Values estimated by a neural network for real and hypothetical materials:

Within ML-r2SCAN, Zr2AlB2 (R3) is found to have a G of 128 GPa.
C4H4CoN2O6V2 (C2/c, monoclinic) was studied in ML-r2SCAN+rVV10, where its G equals 25.2 GPa.
Within ML-r2SCAN, CaAu5Zn2 (Immm, orthorhombic) is found to have a G of 19.8 GPa.
Within ML-r2SCAN, RbCuTiTe3 (P21/m, monoclinic) is found to have a G of 14.3 GPa.
Within ML-r2SCAN, YNi2Ga3 (Cmcm, orthorhombic) is found to have a G of 57 GPa.
Within ML-r2SCAN, MgAg4Zn2 (I4/mmm, tetragonal) is found to have a G of 24.0 GPa.
Ba11As7P (P-3m1, trigonal) was studied in ML-r2SCAN+rVV10, where its G equals 12.8 GPa.
Within ML-r2SCAN+rVV10, Sn12BiAs2S9 (I4mm, tetragonal) is found to have a G of 25.7 GPa.